Calculated results with some random noise added

{"compound": "diamond-cubic elemental silicon", "system": "interstitial chlorine diffusion, 1+ charge state", "method": "approximate DFT (r2SCAN)", "remark": "The program warned of excitonic_instability at the lowest form or on the highest hop, so an electronic state may not be the lowest; At the highest saddle the closed shell isn't the lowest electronic state", "migration barrier in all three dimensions [eV]": 2.27}
{"compound": "2H-aluminium nitride", "system": "complex formed by scandium replacing aluminum and the nitrogen vacancy", "method": "approximate hybrid DFT (HSE06)", "ε(3+/2+) − E_v [eV]": 0.33}
{"compound": "o-hafnium(IV) oxide", "space_group": "Pca21", "system": "complex formed by fluorine replacing oxygen and yttrium replacing hafnium", "method": "approximate hybrid DFT (HSE06)", "E_bind (isolated defects minus complex) for neutral defects [eV]": 5.09}
{"compound": "alpha-quartz SiO2", "space_group": "P3221", "system": "S on O's site next to a vacancy of Si", "method": "approximate hybrid DFT (HSE06)", "remark": "S_O–v_Si(-4) may not be converged", "ε(2−/4−) − E_v [eV]": 6.42}
{"compound": "α-aluminum(III) oxide", "space_group": "R-3c", "system": "complex formed by chlorine replacing oxygen and hafnium replacing aluminum", "method": "approximate hybrid DFT (HSE06)", "remark": "the host may rearrange around Cl_O–Hf_Al(-2); the host may rearrange around Cl_O(-1)", "E_bind (isolated defects minus complex) for (Cl_O–Hf_Al)^2- formed from Cl_O^1- + Hf_Al^1- [eV]": 1.98}
{"compound": "alpha-gallium mononitride", "system": "complex formed by beryllium replacing gallium and zinc replacing gallium", "method": "approximate hybrid DFT (HSE06)", "remark": "the host may rearrange around Be_Ga–Zn_Ga(+1)", "ε(1+/1−) − E_v [eV]": 1.01}
{"compound": "β-Ga2O3", "space_group": "C2/m", "system": "In on Ga's site next to a vacancy of Ga", "method": "approximate hybrid DFT (HSE06)", "remark": "In_Ga–v_Ga(+1) can rearrange into a lower defect; In_Ga–v_Ga can rearrange into a lower defect; the host may rearrange around In_Ga–v_Ga(+1); v_Ga(+2) can rearrange into a lower defect; the host may rearrange around v_Ga(+2); v_Ga can rearrange into a lower defect", "E_bind (isolated defects minus complex) for Fermi level at the host's own trapped hole's level [eV]": -0.91}
{"compound": "4H-carborundum", "system": "complex formed by nitrogen replacing carbon and the silicon vacancy", "method": "approximate hybrid DFT (HSE06)", "remark": "N_C–v_Si can rearrange into a lower defect; v_Si can rearrange into a lower defect", "E_bind (isolated defects minus complex) for (N_C–V_Si)^2- formed from N_C^1+ + V_Si^3- [eV]": 2.99}
{"compound": "hafnon (hafnium(IV) silicate)", "system": "complex formed by nitrogen replacing oxygen and a silicon-on-hafnium antisite defect", "method": "approximate hybrid DFT (HSE06)", "E_bind (isolated defects minus complex) for (N_O–Si_Hf)^0 formed from N_O^0 + Si_Hf^0 [eV]": 1.03}